Compound	Space group	Functional	L* value
Y4ReMg12	Im-3m	ML-r²SCAN	82.3
BaIrAu6	P4/mmm	ML-r²SCAN	77.8
Ta6Ru5Rh	C2/m	ML-r²SCAN	79.9
intermetallic Hf4Ag2Au3	C2/m	ML-r²SCAN	77.1
Hf2Mg2Sc8N11	R-3m	ML-r²SCAN	40.4
platinum tin telluride (Pt2SnTe3)	P-3m1	ML-r2SCAN+rVV10	81.1
TiZn2CuNi7Ag	C2/m	ML-r²SCAN	83.1
strontium silver oxide (Sr3AgO4)	Pm-3m	ML-r²SCAN	33.1
Ca2Pd4AuSn3	P-4m2	ML-r²SCAN	82.4
rubidium lithium mercury chloride (Rb3Li2HgCl9)	P-3m1	ML-r2SCAN+rVV10	31.0
calcium yttrium sulfide (Ca3Y5S8)	R-3m	ML-r²SCAN	70.0
barium mercury arsenide (Ba6HgAs2)	C2/m	ML-r2SCAN+rVV10	60.5
Ag3PS	P3	ML-r²SCAN	63.4
MgNiAu	Cmcm	ML-r²SCAN	81.7
Sb4Te6Se3	Pmmm	ML-r2SCAN+rVV10	82.6
intermetallic YSc4Ru5	P4/mmm	ML-r²SCAN	68.3
Y4RuPd2	R-3m	ML-r²SCAN	75.1
Y15Sn3Ge6Sb20	C2	ML-r2SCAN+rVV10	75.2
intermetallic Ti18Ga5Ru5Rh12	P212121	ML-r²SCAN	77.9
La2RhPtIn4	P2/m	ML-r²SCAN	77.2
SnPdAuIn	F-43m	ML-r²SCAN	88.0
Mg3V15Sn6BiRh7	P-4m2	ML-r²SCAN	79.0
intermetallic NbPt2Cu2	C2/m	ML-r²SCAN	79.8
YIr	P63/mmc	ML-r²SCAN	73.9
Mn6CoNi	P4/mmm	ML-r²SCAN	80.6
zirconium titanium arsenide (ZrTiAs)	I4/mmm	ML-r²SCAN	76.4
Ba2Ni4P3As	P-4m2	ML-r²SCAN	68.5
vanadium gallium boride (V5GaB2)	I4/mcm	ML-r²SCAN	77.7
BaNi4Cu8	I4/mmm	ML-r²SCAN	79.2
strontium rhodium zinc arsenide (Sr2RhZn3As4)	P-4m2	ML-r²SCAN	68.6
LaNiAl6	P4/mmm	ML-r²SCAN	79.7
lanthanum rhodium nickel antimonide (La2RhNi4Sb3)	Fm-3m	ML-r²SCAN	73.3